Neural-network predictions:

Cs2Tm2ZnHgTe6 in Cmcm by ML-r²SCAN+rVV10 => hole effective mass m_h* 0.5 m0
Au3Cr on a HfSiO4 substrate by ML-r²SCAN (remark: a learned potential made the glass; this method failed a lab check) => effective work function 4.7 eV
Ag5(AsO4)Se in P4/nmm by ML-HSE => estimated E_gap 1.0 eV
Sm2ZrN3 in P-3m1, (10-11) face by ML-r²SCAN => work function φ 2.3 eV